Surrogate-model predictions

monoclinic HfO2, interstitial Mn atom and an interstitial Hf atom on neighbouring sites by estimated HSE06 → binding energy when E_F lies at the conduction band's bottom 0.82 eV
wurtzite AlN, H_i interstitial beside a Fe_Al substitution by estimated HSE06 → binding energy (positive if they attract) (Fe_Al(-1) + H_i(-1) → Fe_Al–H_i(-2)) -0.21 eV
4H-SiC, complex of boron in place of one carbon atom and bismuth substituting for carbon by surrogate HSE06 → binding energy (positive if they attract) (B_C(-1) + Bi_C(+1) → B_C–Bi_C(0)) 0.74 eV
bixbyite In2O3 in Ia-3, N_O-Sc_In complex by ML-HSE06 → binding energy (positive if they attract) (Fermi level at the host's own trapped hole's level) -0.15 eV
orthorhombic Si2N2O, B on Si's site next to Fe on Si's site by surrogate HSE06 → equilibrium binding energy at the valence band's top 0.56 eV
2H-MoS2 in P63/mmc, C_Mo-F_i complex by ML-estimated HSE06 → binding energy when E_F lies at mid-gap 0.26 eV
zinc-blende SiGe, H on the Ge sublattice with substitutional Mg on the Si site as its nearest neighbour, an ordered alloy by ML-estimated HSE06 → pair binding energy (H_Ge(-1) + Mg_Si(-2) → H_Ge–Mg_Si(-3)) 0.48 eV
silicon, vanadium at a substitutional site neighboring an interstitial chlorine atom by ML-estimated DFT-HSE06 → binding energy of the complex for neutral defects (isolated defects minus complex) 1.52 eV
hexagonal La2O3, Hf_La-Nb_La pair by estimated HSE06 → binding energy of the pair in charge state +2 0.19 eV
crystalline InGaZnO4, with Ga and Zn ordered in rows, Al on the Ga site next to a Na atom occupying an In site by estimated HSE06 → complex binding energy for total charge -1 0.04 eV
diamond-cubic Ge, Bi on the Ge sublattice and an interstitial O atom on neighbouring sites by estimated HSE06 → neutral-state association energy 0.01 eV
cassiterite (SnO2), Ti_Sn-Zn_Sn complex by ML-estimated HSE06 → binding energy of the complex formed via Ti_Sn(0) + Zn_Sn(-1) → Ti_Sn–Zn_Sn(-1) 0.63 eV
hafnon, HfSiO4, In at a Si site paired with Sn on the Si site by estimated HSE06 → binding energy (positive if they attract) (Fermi level at the conduction band's bottom) -0.39 eV
beta-Ga2O3, Cl_O-Be_i pair by ML-HSE06 → binding energy with pair and constituents neutral 0.05 eV
h-BN, complex of Ag in place of one B atom and Si replacing a B atom by ML-estimated HSE06 → binding energy (positive if they attract) (Ag_B(-2) + Si_B(-1) → Ag_B–Si_B(-3)) -0.05 eV
beta-Si3N4 in P63/m, nearest-neighbor pair of Zr on the Si site and substitutional Sb on the Si sublattice by estimated HSE06 → binding energy (positive if they attract) (between neutral defects) 0.53 eV
theta-Al2O3, nearest-neighbour configuration of a single C atom replacing O and Cd occupying one Al site by estimated HSE06 → binding energy with the Fermi level at the conduction band's bottom -0.76 eV
α-quartz SiO2, one Sc atom in place of a host Si atom and the H interstitial on neighbouring sites by estimated HSE06 → binding energy for Sc_Si(-1) + H_i(-1) → Sc_Si–H_i(-2) -0.54 eV
monoclinic ZrO2, nearest-neighbour configuration of the Na_Zr substitutional defect and Ca on the Zr sublattice by estimated HSE06 → binding energy for Ca_Zr(0) + Na_Zr(+1) → Ca_Zr–Na_Zr(+1) 1.03 eV
wurtzite GaN, extra, interstitial O atom beside Sn replacing a Ga atom by ML-estimated HSE06 → complex binding energy for total charge -1 1.06 eV
quartz-type GeO2, 1NN complex of an interstitial Cu atom with a single Al atom replacing Ge by ML-estimated HSE06 → charge-conserving binding energy for Al_Ge(0) + Cu_i(+1) → Al_Ge–Cu_i(+1) 1.79 eV
zinc-blende GaP, interstitial H and one I atom in place of a host P atom on neighbouring sites by estimated HSE06 → charge-neutral pair binding energy 1.98 eV
CaF2 in Fm-3m, Be occupying one Ca site and one Sn atom in place of a host Ca atom on neighbouring sites by surrogate HSE06 → association energy for Be_Ca(0) + Sn_Ca(0) → Be_Ca–Sn_Ca(0) 0.78 eV
diamond, Be on C's site next to interstitial Cr by ML-estimated HSE06 → binding energy (positive if they attract) (Be_C(0) + Cr_i(+2) → Be_C–Cr_i(+2)) 4.22 eV